compound & space group & system & theory & remark & result \\
\hline
Ga3CuBi2W2O14 & Cc & - & ML-r²SCAN & - & ε$_{inf}$ 5.88 \\
(331) TiVMoRh surface & F-43m & - & ML-r²SCAN & - & surface energy σ 2.92 J m⁻² \\
1:2 ordered perovskite barium magnesium niobate & - & ruthenium substituting for oxygen (Ru$_{O}$), in the growth limit that most favours this defect & ML-r²SCAN with HSE06 band edges & further charges may be stable & defect formation energy at mid-gap 2.43 eV \\
TiO(CO$_3$) & Pbca & - & ML-r²SCAN+rVV10 & - & isotopically pure average lattice thermal conductivity at 300 K (r2SCAN, BTE) 3.10 W m-1 K-1 \\
amorphous Te$_{0.74}$N$_{0.26}$ & - & - & ML-r²SCAN with HSE06's shift & a learned potential made the glass; this method failed a lab check & estimated Tauc gap 0.79 eV \\
Li$_2$GaAlS$_4$ & I-4 & - & ML-r²SCAN and r²SCAN+rVV10 & - & ε(0) 6.9 \\
potassium tantalate/sodium niobate heterojunction, strained to Ba$_{0.5}$Pb$_{0.5}$TiO$_3$ (001) & - & - & an ML model of a dielectric-dependent hybrid + SOC & this method failed a lab check & valence band offset E$_v$(first layer) − E$_v$(second layer) -0.18 eV \\
amorphous Hf72La16Si12 oxynitride with 50% N & - & - & ML-r²SCAN & a learned potential made the glass & static relative permittivity ε$_r$ 22.8 \\
Pnma SnSe(100) on P63/mmc MoSe2(0001) & - & - & ML-r²SCAN+rVV10 with HSE06 band edges & - & valence band offset E$_v$(film) − E$_v$(substrate) 0.61 eV \\
Na2Pb2CuB4O10 & No. 15 & - & ML-HSE06 & - & estimated bandgap 3.99 eV \\
Mo2CuN & R-3m & (0001) surface & ML-r²SCAN & - & DFT-r2SCAN adsorption energy of atomic fluorine -0.73 eV \\
Ta & Im-3m & dilute Mg solute & ML-r²SCAN & - & ΔH$_{sol}$ (elemental solute reference) 1.17 eV \\
Ti$_7$Se$_{12}$ & P-31m & - & ML-r²SCAN & - & Drude plasma energy ħΩ_p 2.06 eV \\
silicon channel with an amorphous Si$_{0.6}$Ca$_{0.4}$O$_{1.6}$ dielectric & - & - & ML-r²SCAN with hybrid band edges & a learned potential made the glass; this method failed a lab check & electron barrier height 2.28 eV \\
Gd2MgAl3 & Cm & - & ML-r²SCAN & - & Drude plasma energy ħΩ_p 2.76 eV \\
Cu & Fm-3m & dilute Sn solute & ML-r²SCAN & - & ΔH$_{sol}$ (elemental solute reference) 0.53 eV \\
BaVF$_4$ & Cmc2$_1$ & - & ML-r²SCAN & - & estimated bandgap 2.05 eV \\
(001) Na$_3$ScSe$_3$ surface & P2$_1$/m & - & ML-r²SCAN+rVV10 & - & ionization potential 4.02 eV \\
(10-10) Na$_2$Sn$_4$O$_9$ surface & P-3c1 & from the bulk band edges & ML-r²SCAN & - & ionization potential 6.68 eV \\
BaMgP$_2$O$_7$ (barium magnesium pyrophosphate) & C2/c & (110) surface & ML-r²SCAN+rVV10 & - & ionization potential 6.73 eV \\
1L α-In$_2$Se$_3$ (octahedral indium down)/osmium(0001) & - & - & ML-r²SCAN+rVV10 & - & rigid work of separation 2.54 J m⁻² \\
amorphous Hf40Mo33Si27 oxide & - & - & ML-r²SCAN+rVV10 & a learned potential made the glass & density (d) 5.60 g/cm^3 \\
HfInN$_2$ & Fd-3m & - & ML-PBEsol & - & bulk modulus 196 GPa \\
Ru (ruthenium metal) & Fm-3m & single gallium impurity atom & ML-r²SCAN & - & ΔH$_{sol}$ (elemental solute reference) -0.33 eV \\
cubic copper niobium sulfide (110) with a tetragonal Ba$_2$TiSi$_2$O$_8$(100) overlayer & - & - & ML-r²SCAN+rVV10 with HSE06 band edges & - & valence band offset E$_v$(film) − E$_v$(substrate) -2.87 eV \\
columbite magnesium niobate & - & hydrogen interstitial defect (H$_{i}$) & ML-r²SCAN with HSE06 band edges & further charges may be stable & ε(0/-1) − E$_v$ 4.51 eV \\
amorphous BiLaO$_x$ (Bi:La = 64:36) & - & - & ML-r²SCAN+rVV10 & a learned potential made the glass & formation energy relative to the pure elements -2.16 eV per atom \\
(100) Bi$_3$TeO$_6$ surface & P2$_1$/m & - & ML-LDA & - & work function φ 4.01 eV \\
K2ZrSn2O7 & C2/c & - & ML-r²SCAN & without LO-TO splitting & highest Γ-point phonon frequency 770 cm-1 \\
Ru$_2$VIn & Fm-3m & - & ML-PBEsol & - & ΔE$_f$ -0.19 eV per atom \\
GaF$_3$ (gallium trifluoride) & Cmcm & hydrogen interstitial defect (H$_{i}$), in the growth limit that most favours this defect & ML-r²SCAN with HSE06 band edges & further charges may be stable & defect formation energy at mid-gap 0.11 eV \\
TlCu2F4 & C2/c & - & ML-r²SCAN & without LO-TO splitting & highest Γ-point phonon frequency 481 cm-1 \\